Estimates for ideal, clean interfaces

{"compound": "P-3m1 Co2AlSi2(0001)/Fddd Ag2SO4(001)", "method": "estimated r2SCAN+rVV10", "remark": "this method failed a lab check: work of separation", "work of separation [J/m^2]": 1.42}